# Machine-learning estimates for real and hypothetical materials

ML-r2SCAN run on TiTc2Si6 (Fmmm) finished: E_f = -0.47 eV atom⁻¹
ML-r²SCAN+rVV10 run on amorphous 81HfO2·10.7Y2O3·8.3Al2O3 (remark: a learned potential made the glass) finished: ΔEf = -3.71 eV atom⁻¹
ML-r2SCAN run on amorphous 85.1GeO2·14.9Al2O3 (remark: a learned potential made the glass) finished: formation energy E_f = -2.34 eV atom⁻¹
ML-DD-RSH-CAM run on CuNbO3 (C2/m), W substitutional on Nb (W_Nb) (remark: further charges may be stable) finished: charge-state transition level (+/0) referenced to the VBM = 1.96 eV
ML-r2SCAN run on Li2Rh3Ge (P4332) finished: G-modulus = 61 GPa
ML-r2SCAN run on HfSi gate electrode on a-SiO2 (remark: a learned potential made the glass) finished: ideal work of separation with unrelaxed surfaces = 1.39 J/m2
ML-HSE06 with spin–orbit coupling run on junction between In0.25Al0.0625Ga0.6875As and Al0.375Ga0.625As (substrate: In0.4375Ga0.5625As(001)) (remark: this method failed a lab check) finished: barrier height for holes going from In0.25Al0.0625Ga0.6875As to Al0.375Ga0.625As = 0.09 eV
ML-r2SCAN run on Li2Cd2O3 (R-3m) finished: compression modulus = 116 GPa